MoW5AuN10 (P63/mmc) / ML-DFT (r2SCAN) / lattice vibrational free energy at 1000 K: -172 meV/atom